Rough figures, taken from calculations and perturbed at random

Compound & Space group & System & Method & Remark & Result \\
\hline
cuprous oxide & #224 & Mn interstitial migration, cuprite, q=+1, unpaired electrons: 4 & approximate r²SCAN & In r2SCAN a form with the displaced host atom further from the guest, or the host further rearranged, lies up to 0.3 eV below the lowest compact form & 3D migration barrier 0.62 eV \\
α-Al2O3 & R-3c & Ga on Al's site next to Hf on Al's site & approximate HSE & - & complex binding energy (Fermi energy at mid-gap, energy cost of separating the pair) 0.04 eV \\
aluminum nitride & - & complex of Be at the Al position and H at an interstitial site & approximate HSE & - & complex binding energy (Be$_{Al}$[-1] + H$_{i}$[-1] -> (Be$_{Al}$-H$_{i}$)[-2], energy cost of separating the pair) -0.39 eV \\
IGZO & #10 & complex of a Ga antisite on the Zn site and Mg at the Zn position, an ordered alloy & approximate HSE & - & complex binding energy (Ga$_{Zn}$[+1] + Mg$_{Zn}$[0] -> (Ga$_{Zn}$-Mg$_{Zn}$)[+1], energy cost of separating the pair) -0.11 eV \\
4H-SiC & P63mc & interstitial N next to interstitial O & approximate HSE & N_i–O_i can rearrange into a lower defect; the host may rearrange around N_i–O_i(+1); N_i can rearrange into a lower defect & complex binding energy (N$_{i}$[+1] + O$_{i}$[0] -> (N$_{i}$-O$_{i}$)[+1], energy cost of separating the pair) 1.86 eV \\
monoclinic hafnium oxide & - & complex of C at the O position and S at the O position & approximate HSE & a level of C_O–S_O may be missing & complex binding energy (C$_{O}$[+1] + S$_{O}$[0] -> (C$_{O}$-S$_{O}$)[+1], energy cost of separating the pair) 1.7 eV \\
YAG & #230 & Ge interstitial migration, garnet, q=+2 & approximate r²SCAN & - & E$_{m}$ along [1 1 $\bar{1}$] 1.16 eV \\
calcium fluoride & #225 & Cu interstitial migration, fluorite-type, q=+2, unpaired electrons: 1 & approximate r²SCAN & - & 3D migration barrier 1.81 eV \\
InP & F-43m & Ca migration by the interstitial mechanism, zinc-blende, charge +2 & approximate r²SCAN & - & 3D migration barrier 1.47 eV \\
C & Fd-3m & In migration by the vacancy mechanism, diamond-cubic, on C's site, paired with a vacancy of C, charge +1 & approximate HSE & At the highest saddle the closed shell isn't the lowest electronic state & 3D migration barrier 11.29 eV \\
bixbyite indium oxide & #206 & complex of C at the O position and Zr at the In position & approximate HSE & the host may rearrange around C_O–Zr_In(+5); C_O–Zr_In(+5) may not be converged; C_O–Zr_In(+2) has rearranged away from the named sites & ε(+2/+5) − E$_{v}$ 2.08 eV \\
rhombohedral LaAlO3 & R-3c & Mg on Al's site next to N on O's site & approximate HSE & Mg_Al–N_O(+1) has rearranged away from the named sites; the host may rearrange around Mg_Al–N_O(+1); the host may rearrange around N_O(+2) & complex binding energy (Mg$_{Al}$[-1] + N$_{O}$[+2] -> (Mg$_{Al}$-N$_{O}$)[+1], energy cost of separating the pair) 0.82 eV \\
2H-WS2 & P63/mmc & C on S's site next to Ta on W's site & approximate HSE & - & complex binding energy (Fermi energy at mid-gap, energy cost of separating the pair) -0.76 eV \\
aluminum arsenide & - & complex of O at the As position and O at the As position & approximate HSE & the host may rearrange around O_As–O_As(-2) & complex binding energy (O$_{As}$[-1] + O$_{As}$[-1] -> (O$_{As}$-O$_{As}$)[-2], energy cost of separating the pair) 0.19 eV \\
α-quartz silica & #154 & complex of Mg at the Si position and K at an interstitial site & approximate HSE & the host may rearrange around Mg_Si(0) & complex binding energy (neutral defects, energy cost of separating the pair) 6.94 eV \\
gallium arsenide & - & complex of N at the As position and Li at an interstitial site & approximate HSE & - & complex binding energy (N$_{As}$[0] + Li$_{i}$[+1] -> (N$_{As}$-Li$_{i}$)[+1], energy cost of separating the pair) -0.77 eV \\
cubic scandium oxide & #206 & complex of N at the O position and H at an interstitial site & approximate HSE & - & ε(-2/0) − E$_{v}$ 4.22 eV \\
baddeleyite (zirconia) & - & complex of C at the O position and F at an interstitial site & approximate HSE & C_O–F_i(-1) can rearrange into a lower defect; the host may rearrange around C_O–F_i(-1); C_O–F_i can rearrange into a lower defect & E$_{c}$ − ε(-3/-1) 1.56 eV \\
cubic boron nitride & - & complex of O at the N position and Si at the B position & approximate HSE & - & ε(0/+2) − E$_{v}$ 3.76 eV \\
GeO2 & P42/mnm & As migration by the interstitial mechanism, rutile, charge +3 & approximate HSE & - & E$_{m}$ along [0 1 0] 1.65 eV \\
A-lanthanum oxide & - & complex of Hf at the La position and Y at the La position & approximate HSE & a level of Hf_La(0) may be missing & complex binding energy (neutral defects, energy cost of separating the pair) 0.26 eV \\
strontium titanate & #140 & Va$_{O}$-mediated Cl$_{O}$ diffusion, tetragonal, q=+3 & approximate r²SCAN & The guest and the vacancy have formal charges of one sign, so they may repel, and be kept together only by the definition & 3D migration barrier 0.88 eV \\
HZO & #7 & complex of Mg at the Hf position and a vacant O site, an ordered alloy & approximate HSE & the host may rearrange around Mg_Hf–v_O(+2); a lower state of Mg_Hf–v_O(+2) may be missing; the host may rearrange around Mg_Hf(+1); a lower state of Mg_Hf(+1) may be missing & complex binding energy (Fermi level at the host's own trapped hole's level, energy cost of separating the pair) 1.32 eV \\
yttrium fluoride & #62 & C interstitial migration, orthorhombic, q=-2, unpaired electrons: 2 & approximate HSE & - & E$_{m}$ along [0 0 1] 0.83 eV \\